Learned estimates of DFT results for materials that may not exist (not calculations):

ML-HSE06 predicts that the (111) surface of SrSn2O3 [C2/c] (from the bulk band edges) has a valence band maximum below the vacuum level of 4.46 eV.
ML-r2SCAN+rVV10 gives Ta₅N₆(0001) [P6₃/mcm]/SrMg₂As₂(0001) [P3̄m1], lattice match 2 (remark: this method failed a lab check) an interface separation energy of 1.75 J m⁻².